Estimates, from a fitted model

# ML-estimated index n; ML-estimated Debye temperature [K]; ML-estimated mean atomic volume [Å³]
CaICl (calcium chloride iodide): 1.8, 167, 34
K2Ni2(SeO4)3: 1.7, 331, 14.2
Ti5Tl4S12 (C2/c): 3.2, 221, 22
Hf6Zn3Ge5O25: 1.9, 433, 11.5
SrPbGeO5: 2.0, 338, 14.1
Mg0.029Nb0.0218V0.0073Al0.942N: 2.2, 885, 10.6
MgSn(SiSe3)3: 2.6, 207, 26
Cu3In2O6: 2.4, 397, 11.4
Na2Pb0.9Sr0.1O3: 2.1, 350, 13.3
K3GdV2O8: 1.8, 328, 16.5
FeYS2O: 2.7, 318, 17.2
HTi2TaO6: 2.3, 490, 10.3
BaMgGeO4: 1.7, 385, 15.3
GeSb (germanium antimonide): 3.8, 218, 26
K2PbCl6 (potassium hexachloroplumbate(IV)): 1.8, 152, 29
Y6Ba8OF32: 1.5, 324, 15.5